{"formula": "Ga(010) coating on rutile-type ZnF2(100)", "xc": "ML-r²SCAN+rVV10 with HSE06 band edges", "n-type SBH [eV]": 1.17}
{"formula": "Co(0001) coating on HfO2(101) (tetragonal zirconia type)", "xc": "ML-r²SCAN+rVV10 with HSE06 band edges", "n-type SBH [eV]": 2.47}
{"formula": "Ni(001) coating on scheelite-type PbWO4(101)", "xc": "ML-r²SCAN+rVV10 with HSE06 band edges", "n-type SBH [eV]": 1.86}
{"formula": "NiAl(110) coating on sinoite-type Si2N2O(110)", "xc": "ML-r²SCAN+rVV10 with HSE06 band edges", "n-type SBH [eV]": 4.05}
{"formula": "Tl(0001) coating on scheelite-type BaWO4(101)", "xc": "ML-r²SCAN+rVV10 with HSE06 band edges", "n-type SBH [eV]": 2.37}
{"formula": "La(001) on SiO2(001) (α-cristobalite structure)", "xc": "ML-r²SCAN+rVV10 with HSE06 band edges", "n-type SBH [eV]": 2.37}
{"formula": "Sc(0001) coating on ZrO2(−111) (baddeleyite type)", "xc": "ML-r²SCAN+rVV10 with HSE06 band edges", "n-type SBH [eV]": 0.86}
{"formula": "Na(110) coating on spinel-type MgAl2O4(001)", "xc": "ML-r²SCAN+rVV10 with HSE06 band edges", "n-type SBH [eV]": 1.74}
{"formula": "Cu3Au(111) coating on Hf-terminated orthorhombic perovskite-type SrHfO3(101)", "xc": "ML-r²SCAN+rVV10 with HSE06 band edges", "n-type SBH [eV]": 2.77}
{"formula": "Pt3Sn(111) coating on rutile-type MgF2(100)", "xc": "ML-r²SCAN+rVV10 with HSE06 band edges", "n-type SBH [eV]": 3.07}
{"formula": "Re(0001) on MgWO4(010) (wolframite structure)", "xc": "ML-r²SCAN+rVV10 with HSE06 band edges", "n-type SBH [eV]": 0.63}
{"formula": "Ag(111) coating on litharge-type PbO(001)", "xc": "ML-r²SCAN+rVV10 with HSE06 band edges", "n-type SBH [eV]": 0.70}